A fitted model's guesses for known or invented materials.

Calculations on HfMn₃SrN₄ (P2₁/c) with ML-r²SCAN yield an estimated band-gap energy of 0.55 eV.
With ML-r²SCAN, we obtain for Au₃Pd₉Cu₃V (R3m) an estimated band-gap energy of 0.00 eV.